Machine-learning estimates, not calculations

According to ML-estimated r²SCAN+rVV10, Pm-3m YPt3(100) on Pnnm PtO2(010) (remark: this method failed a lab check: work of separation) has a work of separation of 3.9 J/m².
At the ML-estimated r²SCAN+rVV10 level, Rh(111)/Mo-terminated SrMoO3(001) (remark: this method has passed no lab check, and failed one on pairs that react) shows a work of separation of 2.8 J/m².
According to ML-estimated r²SCAN+rVV10, cubic Ca(111) with a monoclinic Ni5Ge3(100) overlayer has a work of separation of 2.5 J/m².
According to ML-estimated r²SCAN+rVV10, RuAl(110)/Ta-terminated tungsten carbide-structured TaN(10−11) (remark: this method has passed no lab check, and failed one on pairs that react) has a work of separation of 4.5 J/m².